# Estimates from a network trained on simulations for materials that may not exist (not calculations)

HoSi2Pb (Fm-3m), (110) surface
functional: ML-RPBE
ΔE_ads(CH3) at the RPBE level: 0.60 eV

(102)-oriented Hg2SnSiAs4 surface (I-42m)
functional: an ML model of the study of adsorption in HSE06+D4 (starting from r2SCAN's structures)
ΔE_ads(CO) at the HSE06-D4 level: -0.62 eV